# Estimates from a network trained on simulations for possibly hypothetical materials (not calculations)

Task: estimate the ML-r²SCAN+rVV10 result for Ge2TeSe2 (Cc).
Answer: directionally averaged lattice thermal conductivity κ_l at 300 K for a monoisotopic composition (Peierls–Boltzmann equation, r2SCAN) 0.5 W/mK

Q: What does ML-r²SCAN give for C11H14N4O9 (P21) (at 300 K)?
A: The κ_L (isotopically pure) is 1.2 W/mK.

Task: estimate the ML-r²SCAN+rVV10 result for orthorhombic In2 S4 Sn1 (No. 62).
Answer: directionally averaged lattice thermal conductivity κ_l at 300 K for a monoisotopic composition (Peierls–Boltzmann equation, r2SCAN) 1.2 W/mK

Task: estimate the ML-r²SCAN result for rhombohedral Ba1 Ge1 In2 O6 (No. 148) (absolute temperature 300 K).
Answer: κ_L (isotopically pure) 6 W/mK

Task: estimate the ML-r²SCAN result for YGaO3 (R-3c) (at 300 K).
Answer: κ_L (isotopically pure) 2.8 W/mK

Task: estimate the ML-r²SCAN result for triclinic Ba4 Na1 S7 Se3 Si4 (No. 2) (absolute temperature 300 K).
Answer: κ_L (isotopically pure) 0.7 W/mK

Q: What does ML-r²SCAN+rVV10 give for RhSbAs (P21/c) (temperature: 300)?
A: The directionally averaged lattice thermal conductivity κ_l at 300 K for a monoisotopic composition (Peierls–Boltzmann equation, r2SCAN) is 23 W/mK.

Task: estimate the ML-r²SCAN+U result for MoO(HSO4)(SO4) (P3m1) (at 300 K).
Answer: κ_L (isotopically pure) 1.7 W/mK

Q: What does ML-r²SCAN give for rhombohedral Ge1 Sc2 Se4 (No. 166)?
A: The directionally averaged lattice thermal conductivity κ_l at 300 K for a monoisotopic composition (Peierls–Boltzmann equation, r2SCAN) is 2.6 W/mK.

Task: estimate the ML-r²SCAN result for orthorhombic ytterbium(II) bromide (No. 61) (absolute temperature 300 K).
Answer: κ_L (isotopically pure) 0.8 W/mK

Q: What does ML-r²SCAN give for tetragonal Ag2 Hg1 O12 V4 (No. 119) (absolute temperature 300 K)?
A: The κ_L (isotopically pure) is 0.9 W/mK.

Q: What does ML-r²SCAN give for Ni2TiO4 (Fd-3m) (at 300 K)?
A: The κ_L (isotopically pure) is 26 W/mK.

Task: estimate the ML-r²SCAN+rVV10 result for trigonal Ba1 Ca2 P2 (No. 164) (absolute temperature 300 K).
Answer: κ_L (isotopically pure) 4 W/mK

Q: What does ML-r²SCAN+rVV10 give for orthorhombic P2 Ra1 Sr1 Zn1 (No. 57)?
A: The directionally averaged lattice thermal conductivity κ_l at 300 K for a monoisotopic composition (Peierls–Boltzmann equation, r2SCAN) is 2.1 W/mK.

Task: estimate the ML-r²SCAN result for tetragonal Ba1 Ca1 N4 Ti2 (No. 99).
Answer: directionally averaged lattice thermal conductivity κ_l at 300 K for a monoisotopic composition (Peierls–Boltzmann equation, r2SCAN) 6 W/mK

Task: estimate the ML-r²SCAN result for monoclinic Ge1 Na2 S3 Te1 Zn1 (No. 8).
Answer: directionally averaged lattice thermal conductivity κ_l at 300 K for a monoisotopic composition (Peierls–Boltzmann equation, r2SCAN) 1.2 W/mK